According to ML-r2SCAN+rVV10, the BeGeMn2Te4(001) surface in I-42m, #121 (from the bulk band edges) has a valence band maximum below the vacuum level of 5.1 eV.
According to ML-r2SCAN+rVV10, the Cd2Se5(010) surface in Cc, #9 (from the bulk band edges) has a valence band maximum below the vacuum level of 5.5 eV.
At the ML-r2SCAN meta-GGA level, the (010) surface of Sr4ScTaO8 in Cmmm (from the bulk band edges) shows a valence band maximum below the vacuum level of 4.0 eV.
At the ML-r2SCAN meta-GGA level, the As5In3O12(110) surface in I-43m, #217 (from the bulk band edges) shows a valence band maximum below the vacuum level of 6.6 eV.
At the ML-r2SCAN meta-GGA level, the BiLi6O6Rb(11-23) surface in R-3m, #166 (from the bulk band edges) shows a valence band maximum below the vacuum level of 4.8 eV.
At the ML-r2SCAN meta-GGA level, the Mg2O7Te2(010) surface in Cm, #8 (from the bulk band edges) shows a valence band maximum below the vacuum level of 7.0 eV.
At the ML-HSE06 hybrid DFT level, the (111) surface of LiCo4AlO8 in F-43m (from the bulk band edges) shows a valence band maximum below the vacuum level of 5.7 eV.
According to ML-HSE06 hybrid DFT, the F6SrTi(110) surface in Fm-3m, #225 (from the bulk band edges) has a valence band maximum below the vacuum level of 11.1 eV.
At the ML-HSE06 hybrid DFT level, the CaNa2O6Pd2(001) surface in Cm, #8 (from the bulk band edges) shows a valence band maximum below the vacuum level of 3.4 eV.
According to ML-HSE06 hybrid DFT, the C13H20O3(21-2) surface in P-1, #2 (from the bulk band edges) has a valence band maximum below the vacuum level of 6.0 eV.
At the ML-r2SCAN meta-GGA level, the H4SrZn(001) surface in I41/a, #88 (from the bulk band edges) shows a valence band maximum below the vacuum level of 5.6 eV.
According to ML-HSE06 hybrid DFT, the wurtzite-stannite Cu2GeMnS4(120) surface (from the bulk band edges) has a valence band maximum below the vacuum level of 5.8 eV.